NbNi₄₂B₁₂W₃ (space group Fm3̄m, No. 225)
functional: ML-r²SCAN
mean linear CTE at 300 K: 9.1 ppm/K

Ac2YO3 (space group P-3m1)
functional: ML-r2SCAN+rVV10, quasi-harmonic to first order
r2SCAN-calculated average linear thermal expansivity at T = 300 K: 10.2 ppm/K

RbMn₂Zn₂CuS₅ (space group Cmc2₁, No. 36)
functional: ML-r2SCAN, quasi-harmonic to first order
r2SCAN-calculated average linear thermal expansivity at T = 300 K: 12.9 ppm/K

RbCr₅S₈ (space group C2/m, No. 12)
functional: ML-r2SCAN+rVV10
mean linear CTE at 300 K: 11.1 ppm/K